Surrogate-model predictions

* InGaZnO4 (P2/m), nearest-neighbour configuration of a single Sc atom replacing Zn and substitutional Sn on the Ga site, an ordered alloy: estimated HSE06 binding energy in the neutral charge state -0.28 eV
* cubic Sc2O3, nearest-neighbor pair of a W_Sc substitution and Sc replacing an O atom: surrogate HSE06 binding energy (positive if they attract) (between neutral defects) 2.84 eV
* bixbyite In2O3, P at an In site paired with Sc substituting for In: ML-estimated HSE06 complex binding energy with E_F at the host's own trapped hole's level 0.09 eV
* monoclinic HfO2, substitutional Te on the O sublattice paired with an O atom at an interstitial site: ML-HSE06 neutral-state association energy 2.15 eV
* 2H-MoS2 (P63/mmc), substitutional Ta on the Mo sublattice paired with a Zn atom occupying a Mo site: ML-HSE06 pair binding energy (Ta_Mo(-1) + Zn_Mo(0) → Ta_Mo–Zn_Mo(-1)) 0.19 eV
* HfZrO4 (Pc), K on Hf's site next to Li on Hf's site, an ordered alloy: ML-predicted HSE06 binding energy of the pair in charge state -1 2.01 eV
* 4H-SiC (P63mc), vanadium (V, which isn't a vacancy) on Si's site next to interstitial Si: ML-predicted HSE06 binding energy Eb for neutral defects (energy released on pairing) 2.62 eV
* θ-Al2O3 (C2/m), molybdenum substituting for aluminum paired with a Sn_Al substitution: estimated HSE06 binding energy of the complex formed via Mo_Al(0) + Sn_Al(0) → Mo_Al–Sn_Al(0) 0.44 eV
* germanium, interstitial Be next to interstitial Na: surrogate HSE06 pair binding energy (Be_i(0) + Na_i(+1) → Be_i–Na_i(+1)) 0.46 eV
* silicon, Cl at an interstitial site paired with Pd occupying one Si site at nearest-neighbour distance: surrogate HSE06 fixed-charge binding energy (q = -1) 1.34 eV
* β-Si3N4, 1NN complex of Sr substituting for Si with a vacancy on the Si sublattice: estimated HSE06 complex binding energy, Sr_Si(-2) + v_Si(-3) → Sr_Si–v_Si(-5) -0.77 eV
* wurtzite GaN, Ti_Ga-Ti_Ga complex: ML-estimated HSE06 binding energy with the Fermi level at the conduction band's bottom 0.34 eV
* quartz-type GeO2, Li_Ge substitutional defect adjacent to Sr occupying one Ge site: surrogate HSE06 binding energy at E_F = the conduction band's bottom -2.21 eV
* CuAu-I ordered InGaAs2, nearest-neighbour pair of the Fe_i defect and one Zn atom in place of a host In atom, an ordered alloy: ML-estimated HSE06 charge-conserving binding energy for Zn_In(-1) + Fe_i(+1) → Zn_In–Fe_i(0) 0.5 eV
* wurtzite AlN, Co at an interstitial site and Te substituting for N on neighbouring sites: estimated HSE06 binding energy (positive if they attract) (Fermi level at mid-gap) -0.31 eV
* zinc-blende GaAs, Li_i defect with S occupying one As site as its nearest neighbour: ML-predicted HSE06 complex binding energy with E_F at the valence band's top -0.44 eV
* monoclinic ZrO2 (P21/c), Be_Zr-C_Zr complex: estimated HSE06 binding energy (positive if they attract) (Be_Zr(+1) + C_Zr(+1) → Be_Zr–C_Zr(+2)) 1.27 eV